Task: estimate the ML-r2SCAN+rVV10 result for a-Nb$_{0.62}$Te$_{0.13}$Ti$_{0.14}$Ta$_{0.11}$O$_{2.365}$ (remark: a learned potential made the glass).
Answer: density 4.8 g/cm³

Task: estimate the ML-r2SCAN+rVV10 result for a neutral Ac monovacancy in AcHfSb in I4/mmm, tetragonal (Ac-rich).
Answer: defect formation energy 2.8 eV

Task: estimate the ML-r2SCAN+rVV10 result for LaSe$_3$ in Cmcm, orthorhombic.
Answer: energy of formation -1.5 eV/atom

Q: What does ML-r2SCAN with HSE06's shift give for a-Si$_{0.44}$Ca$_{0.38}$Al$_{0.18}$O$_{1.53}$ (remark: a learned potential made the glass; this method failed a lab check)?
A: The estimated Tauc gap is 6.3 eV.

Q: What does ML-r2SCAN meta-GGA give for Al$_{14}$Au$_2$Cu$_2$Ga$_{16}$In in Cm, monoclinic?
A: The plasma frequency is 5.0 eV.

Q: What does an ML model of the study of a defect (r2SCAN+rVV10, against HSE06's band edges, with one trapped carrier's self-interaction removed) give for substitutional Te on the Cl site in Br$_2$Cl$_4$K$_2$PbSn in P1, triclinic (remark: further charges may be stable)?
A: The defect's formation energy in mid-gap, under the growth that favours it is 0.4 eV.

Q: What does ML-r2SCAN meta-GGA give for Ge$_2$InPtSr in Cmm2, orthorhombic?
A: The bulk modulus is 78 GPa.

Task: estimate the ML-r2SCAN+rVV10 result for a neutral Ge vacancy in SrGe3 in C2/m (Ge-rich).
Answer: defect formation energy 0.6 eV

Task: estimate the ML-r2SCAN meta-GGA result for Hf$_7$O$_{16}$Si in P1, triclinic.
Answer: electronic permittivity 4.4

Q: What does ML-GGA-PBEsol give for Au$_3$BiDy$_2$RuSi$_3$ in Cmm2, orthorhombic?
A: The phonon-limited resistivity at 300 K is 42 μΩ cm.

Q: What does ML-HSEsol give for BaMg$_3$S$_4$ in P3, trigonal?
A: The static permittivity is 9.

Task: estimate the ML-r2SCAN, quasi-harmonic to first order result for AsNb$_3$O$_4$P$_4$ in P2$_1$/c, monoclinic.
Answer: mean linear thermal expansion at 300 K by r2SCAN 7 10⁻⁶/K

Task: estimate the ML-r2SCAN+rVV10 with HSE06 band edges result for Amm2 BaTiO3(010) on Pna21 ZnGeN2(100).
Answer: valence offset (film less substrate) -1.8 eV

Q: What does ML-r2SCAN meta-GGA give for CGa$_8$Hf$_3$N$_7$Ti$_{21}$ in P3m1, trigonal (remark: without LO-TO splitting)?
A: The top optical phonon is 691 cm-1.

Task: estimate the ML-r2SCAN+rVV10 result for C$_{14}$H$_{10}$O$_4$N$_2$ in P$\bar{1}$, triclinic.
Answer: estimated band gap 2.5 eV

Q: What does ML-r2SCAN meta-GGA give for a (01$\bar{1}$2)-oriented surface of AlIn$_2$Si in R$\bar{3}$, rhombohedral?
A: The surface energy is 0.5 J/m2.